Surrogate-model predictions

We ran estimated r2SCAN+rVV10 on the Ru(10-10) [P63/mmc]/PdTe2(0001) [P-3m1] interface and found that its interface separation energy is 2.62 J/m².
We ran estimated r2SCAN+rVV10 on the LaPd3(100) [Pm-3m]/HfW2(100) [Fd-3m] interface and found that its interface separation energy is 4.73 J/m².
We ran estimated r2SCAN+rVV10 on the Sr4As2O(001) [I4/mmm]/Ca4P2O(001) [I4/mmm] interface and found that its interface separation energy is 0.8 J/m².
We ran estimated r2SCAN+rVV10 on the LaRu2(110) [Fd-3m]/ErAuSn(110) [F-43m] interface (remark: this method failed a lab check: work of separation) and found that its interface separation energy is 2.96 J/m².
When the LuMg(100) [Pm-3m]/TiAl3(101) [I4/mmm] interface is calculated with estimated r2SCAN+rVV10, the interface separation energy is 2.98 J/m².
We ran estimated r2SCAN+rVV10 on the HoHg(110) [Pm-3m]/SnO2(110) [P42/mnm] interface (remark: this method failed a lab check: work of separation) and found that its interface separation energy is 2.94 J/m².
We ran estimated r2SCAN+rVV10 on the Ti6O(0001) [P-31c]/WB2(0001) [P63/mmc] interface and found that its interface separation energy is 7.72 J/m².
We ran estimated r2SCAN+rVV10 on the LaMg2(110) [Fd-3m]/Cs2TeCl6(110) [Fm-3m] interface (remark: this method failed a lab check: work of separation) and found that its interface separation energy is 1.47 J/m².
We ran estimated r2SCAN+rVV10 on the SrMg2Bi2(10-11) [P-3m1]/Bi2Al4O9(010) [Pbam] interface and found that its interface separation energy is 0.7 J/m².
When the Pa(101) [I4/mmm]/RbN3(001) [I4/mcm] interface is calculated with estimated r2SCAN+rVV10 (remark: this method failed a lab check: work of separation), the interface separation energy is 2.74 J/m².
We ran estimated r2SCAN+rVV10 on the TiGa3(001) [I4/mmm]/Sn2S3(001) [Pnma] interface (remark: this method failed a lab check: work of separation) and found that its interface separation energy is 1.64 J/m².
We ran estimated r2SCAN+rVV10 on the Cu6Sn5(110) [C2/c]/YSi2(10-11) [P6/mmm] interface and found that its interface separation energy is 1.65 J/m².